Surrogate-model predictions

| Crystal | Functional | Remark | Result |
|---|---|---|---|
| NiB(111) [Cmcm] deposited on BaS₃(100) [P4̄2₁m] | ML-estimated r²SCAN+rVV10 | this method failed a lab check: work of separation | separation work 1.06 J m⁻² |
| AcH₂(110) [Fm3̄m] deposited on SrGd₂O₄(001) [Pnma] | ML-estimated r²SCAN+rVV10 | this method failed a lab check: work of separation | separation work 1.07 J m⁻² |
| V(110) [Im3̄m] deposited on Cd(101̄1) [P6₃/mmc] | ML-estimated r²SCAN+rVV10 | - | separation work 2.8 J m⁻² |
| Ni₃Ge(100) [Pm3̄m] deposited on SnSe(111) [Cmcm] | ML-estimated r²SCAN+rVV10 | this method failed a lab check: work of separation | separation work 2.78 J m⁻² |
| TiSi(110) [Pnma] deposited on GaF₃(101̄4) [R3̄c] | ML-estimated r²SCAN+rVV10 | this method failed a lab check: work of separation | separation work 1.64 J m⁻² |
| CaTi₂O₄(021) [Cmcm] deposited on CaAg(001) [Cmcm] | ML-estimated r²SCAN+rVV10 | - | separation work 2.08 J m⁻² |
| In(101) [I4/mmm] deposited on MgBr₂(0001) [P3̄m1] | ML-estimated r²SCAN+rVV10 | this method failed a lab check: work of separation | separation work 0.22 J m⁻² |
| MgB₂(0001) [P6/mmm] deposited on Nb₃B₂(100) [P4/mbm] | ML-estimated r²SCAN+rVV10 | - | separation work 5.29 J m⁻² |
| Li₃NbO₄(100) [I4̄3m] deposited on NiO(100) [Fm3̄m] | ML-estimated r²SCAN+rVV10 | - | separation work 2.25 J m⁻² |
| Cr₂AlC(0001) [P6₃/mmc] deposited on GdVO₄(100) [I4₁/amd] | ML-estimated r²SCAN+rVV10 | this method failed a lab check: work of separation | separation work 1.78 J m⁻² |
| SrSn(010) [Cmcm] deposited on MoSe₂(0001) [P6₃/mmc] | ML-estimated r²SCAN+rVV10 | this method failed a lab check: work of separation | separation work 0.72 J m⁻² |
| Au(111) [Fm3̄m] deposited on Pr₂O₃(011̄1) [P3̄m1] | ML-estimated r²SCAN+rVV10 | this method failed a lab check: work of separation | separation work 1.12 J m⁻² |
| SrGa₄(112) [I4/mmm] deposited on PbTiO₃(100) [Pm3̄m] | ML-estimated r²SCAN+rVV10 | this method failed a lab check: work of separation | separation work 1.01 J m⁻² |
| Co₂MnSn(111) [Fm3̄m] deposited on GeSe(001) [Pnma] | ML-estimated r²SCAN+rVV10 | this method failed a lab check: work of separation | separation work 2.38 J m⁻² |
| CdSe(110) [F4̄3m] deposited on BaHBr(001) [P4/nmm] | ML-estimated r²SCAN+rVV10 | - | separation work 0.25 J m⁻² |
| Ni₃N(101̄1) [P6₃22] deposited on BaAg₅(101̄0) [P6/mmm] | ML-estimated r²SCAN+rVV10 | - | separation work 2.48 J m⁻² |
| TaP(001) [I4₁md] deposited on SrAgP(101̄0) [P6₃/mmc] | ML-estimated r²SCAN+rVV10 | this method failed a lab check: work of separation | separation work 2.27 J m⁻² |
| Fm-3m Pd(111) on Pna21 BiInO3(010) | ML-estimated r²SCAN+rVV10 | this method failed a lab check: work of separation | separation work 1.69 J m⁻² |
| Ba₂ZrS₄(001) [I4/mmm] deposited on GaN(100) [F4̄3m] | ML-estimated r²SCAN+rVV10 | - | separation work 1.05 J m⁻² |
| Pmmn CuTe(001) on Fm-3m Co(110) | ML-estimated r²SCAN+rVV10 | - | separation work 1.54 J m⁻² |
| Pmmn Cu3Sn(100) on P-31m Ta2N(11-2-1) | ML-estimated r²SCAN+rVV10 | - | separation work 2.83 J m⁻² |
| Pm-3m Sc3InN(110) on P42/mnm V8N(110) | ML-estimated r²SCAN+rVV10 | - | separation work 3.43 J m⁻² |
| Cu(001)/BaF₂(111) | ML-estimated r²SCAN+rVV10 | this method failed a lab check: a work of adhesion's change between two substrates | ideal work of separation (W_sep) 0.52 J m⁻² |
| FeCo(110) [Pm3̄m] deposited on ZnWO₄(110) [P2/c] | ML-estimated r²SCAN+rVV10 | this method failed a lab check: work of separation | separation work 1.8 J m⁻² |